Formula  Space group  System  Method  Remark  Result
SrPdTe  P63/mmc  -  ML-r²SCAN + spin-orbit coupling  -  spin-splitting energy ΔE (CB) 0.0 meV
LaCu4In8  I4/mmm, no. 139  -  ML-r2SCAN  -  interband contribution to ε_2 at 1.25 eV 55.8
La4TiSi2O9F6  Cmcm, no. 63  T = 300 K  ML-r2SCAN  -  median phonon lifetime (heat-carrying modes) 4.3 ps
ordered Cs1.5Rb1.5SrCu7S6  Pmc21, no. 26  -  ML-r2SCAN  -  B 31 GPa
MgAu2Zn6  Immm  -  ML-r2SCAN  -  CIELAB lightness 88.8
Hf2TeO6  P63mc, no. 186  -  ML-r²SCAN+U  -  modulus of elasticity 128 GPa
Sc4Te2IrCu(0001) slab  R-3m, no. 166  -  ML-r2SCAN  -  half the trace of the surface stress tensor (tensile positive) 0.99 N/m
YTiS3Cl  C2/m, no. 12  -  ML-r2SCAN  -  predicted minimum direct band gap 1.19 eV
Fm-3m Pt(100) on Fm-3m Li2S(110), fit 3  -  -  ML-r²SCAN+rVV10 with HSE06 band edges  this method failed a lab check  E_F − E_v at the interface 2.63 eV
CuC6O4N6H4  P21/c  -  ML-r2SCAN  -  binding energy of the electron polaron 205 meV
BaMgNi10Au8  Cmm2, no. 35  -  ML-r2SCAN  -  intensity reflection coefficient at 650 nm 60.2 %
Tl9NdTe6  I4/m, no. 87  -  ML-r²SCAN+rVV10  -  elastic constant C11 51 GPa